Estimated by a model fitted to DFT

{"formula": "quartz (SiO2)", "sg": "P3221", "case": "Mg on Si's site next to interstitial Cu", "xc": "surrogate HSE06", "remark": "shallow levels aren't counted", "transition level above valence band (+1/0) [eV]": 2.43}
{"formula": "rhombohedral LaAlO3", "case": "Sc substituting for Al adjacent to a single Ba atom replacing La", "xc": "ML-predicted HSE06", "remark": "shallow levels aren't counted", "+2/+1 charge-state transition energy above the VBM [eV]": 0.09}
{"formula": "bulk hexagonal BN", "case": "Ag_B-O_i pair", "xc": "ML-HSE06", "remark": "shallow levels aren't counted", "ε(-1/-2) referenced to the valence band edge [eV]": 3.43}
{"formula": "zircon, ZrSiO4", "case": "single S atom replacing O immediately neighbouring the P-on-Si substitution", "xc": "ML-HSE06", "remark": "shallow levels aren't counted", "+1/-1 charge-state transition energy above the VBM [eV]": 5.34}
{"formula": "fluorite CaF2", "case": "empty F lattice site and Sn substituting for Ca side by side", "xc": "ML-estimated HSE06", "remark": "shallow levels aren't counted", "position of the 0/-1 level above the VBM [eV]": 7.53}
{"formula": "crystalline InGaZnO4, with Ga and Zn ordered in rows", "case": "Mn substituting for Ga next to substitutional Zr on the In sublattice", "xc": "estimated HSE06", "remark": "shallow levels aren't counted", "transition level above valence band (+3/+2) [eV]": 0.13}
{"formula": "2H-MoS2", "sg": "P63/mmc", "case": "C on the S sublattice directly beside an interstitial N atom", "xc": "ML-predicted HSE06", "remark": "shallow levels aren't counted", "thermodynamic 0/-1 level above the valence band [eV]": 0.65}
{"formula": "alpha-GaN", "case": "Sr on Ga's site next to interstitial Li", "xc": "surrogate HSE06", "remark": "shallow levels aren't counted", "+1/0 level, VBM-referenced [eV]": 0.33}
{"formula": "cassiterite (SnO2)", "case": "complex of Ca at a Sn site and interstitial F", "xc": "estimated HSE06", "remark": "shallow levels aren't counted", "E(+1/0) − E_VBM [eV]": 0.37}
{"formula": "beta-Si3N4", "case": "B_Si-Y_Si complex", "xc": "estimated HSE06", "remark": "shallow levels aren't counted", "transition level above valence band (-1/-2) [eV]": 2.04}
{"formula": "wurtzite AlN", "case": "Li at an interstitial site next to one Ni atom in place of a host Al atom", "xc": "estimated HSE06", "remark": "shallow levels aren't counted", "ε(+1/0) above the valence band maximum [eV]": 0.77}
{"formula": "corundum (Al2O3)", "case": "Cl_i-Cu_i pair", "xc": "estimated HSE06", "remark": "shallow levels aren't counted", "0/-2 ionization level above the VBM [eV]": 7.47}